A fitted model's guesses for possibly hypothetical materials

crystal  space group  method  hole effective mass [m_e]
H7C6N5ClO5  C2/c  ML-r²SCAN+rVV10  8.7
PtSnS4  P2/m  ML-r²SCAN+rVV10  0.98
chromic anhydride (CrO3)  Pc  ML-r²SCAN+rVV10  6.0
CsRb2Te3  P31m  ML-r²SCAN+rVV10  2.59
Na2CdSe2O6  Pmn21  ML-r2SCAN  4.8
LaAsP4  P21/m  ML-r2SCAN  0.76
GaAl3P4  P21/c  ML-r²SCAN+rVV10  0.66
CsNaCuAu5Se5  P4bm  ML-r²SCAN+rVV10  0.99
K4SnAu3  P213  ML-r2SCAN  3.03
Ag2InAsO4  P1  ML-r2SCAN  1.32
LiAlSi2N4  Pc  ML-r²SCAN+rVV10  1.94
Sc3HfSi4O13N  C2/m  ML-r2SCAN  5.5